# Output of a DFT surrogate for materials that may not exist (not calculations)

crystal	space group	functional	result
tetragonal YSnSe	I4/mmm	ML-r²SCAN+rVV10	spectral position of the reflectivity minimum 491 nm
NaPd6Sn4	P-6m2	ML-r²SCAN	lowest principal unscreened plasma frequency 3.7 eV